monoclinic AlO9V3 (space group C2/c, No. 15) | ML-r²SCAN+U | bulk modulus K 45 GPa
tetragonal Rb2HgO2(001) grown on cubic PbTiO3(100) | ML-r²SCAN+rVV10 with HSE06 band edges | valence band offset Ev(film) − Ev(substrate) -0.7 eV
amorphous Si86Sn14 oxide | ML-r²SCAN+rVV10 (remark: a learned potential made the glass) | formation energy -2.8 eV/atom
CaCS3 (space group Pnma) | ML-r²SCAN+U | effective mass of holes 1.4 m_0
tetragonal Ca4As2O(001) with a cubic Nb(111) overlayer | ML-r²SCAN+rVV10 with HSE06 band edges (remark: this method failed a lab check) | Schottky barrier Φn 0.2 eV
VNi3 on a Si(100) substrate | ML-r²SCAN with HSE06 band edges (remark: this method failed a lab check) | Schottky barrier Φn 0.5 eV
GaAs0.5Sb0.5/In0.75Ga0.25P on InP(001) | ML-HSE06 with spin–orbit coupling (remark: this method failed a lab check) | conduction band offset Ec(second layer) − Ec(first layer) -0.1 eV
amorphous Ni54Ta46 oxide | ML-r²SCAN+rVV10 (remark: a learned potential made the glass) | Young's modulus 101 GPa
MnSn4S5 (space group I4) | ML-r²SCAN+rVV10 | formation energy per atom -0.5 eV/atom
trigonal As17Sm18Sn4 (space group P3m1, No. 156) | ML-r2SCAN meta-GGA | formation energy per atom -1.5 eV/atom
hexagonal BaAgSb(10-12) grown on cubic AgCl(100) | ML-r²SCAN+rVV10 with HSE06 band edges | valence band offset Ev(film) − Ev(substrate) 2.3 eV
tetragonal As5Co5Ta4 (space group I-4, No. 82), sulfur incorporated on the arsenic sublattice (S_{As}) | ML-HSE06 hybrid DFT (remark: further charges may be stable) | (+/0) CTL above the VBM 1.8 eV
GaAs/AlAs0.875P0.125 on GaP(001) | ML-HSE06 with spin–orbit coupling (remark: this method failed a lab check) | conduction band offset Ec(second layer) − Ec(first layer) -0.5 eV
amorphous 69.5SrO·19.8Al2O3·10.8GeO2 | ML-r2SCAN meta-GGA (remark: a learned potential made the glass) | static dielectric constant 11
K5Pr4Si4O16F (space group I-4) | ML-r2SCAN meta-GGA | effective mass of holes 13 m_0
tetragonal TeTi3 (space group I-4, No. 82), Te–Ti antisite pair, charge: 0 | ML-r2SCAN meta-GGA | E_f (close antisite pair) 2.4 eV